Estimates, from a fitted model

ML-estimated highest zone-centre phonon frequency [wavenumbers]:
Rb2ZnF4 | 398
Na₂O₄Sm | 766
Sm2W2O7 (Fd-3m) | 692
Li3Cr3Ge6Cl2O25 | 1086
rubidium lithium molybdate | 934
CuO₉P₂Sr₃ | 1119
F₁₄In₃Li₃Sr | 554
arsenic pentachloride | 470